Estimated by a model fitted to DFT

{"formula": "ScSe(100)/CdCN2(11-20) junction", "xc": "ML-estimated r2SCAN+rVV10", "remark": "this method failed a lab check: work of separation", "work of separation [J/m²]": 1.04}
{"formula": "LuIr2(100)/Bi4Se3(0001) junction", "xc": "ML-estimated r2SCAN+rVV10", "work of separation [J/m²]": 2.04}
{"formula": "P63/mmc NiSb(10-10) on P4/nmm BiOCl(001)", "xc": "ML-estimated r2SCAN+rVV10", "remark": "this method failed a lab check: work of separation", "work of separation [J/m²]": 0.21}
{"formula": "PtSi(011)/Ti5Te4(110) junction", "xc": "ML-estimated r2SCAN+rVV10", "work of separation [J/m²]": 1.09}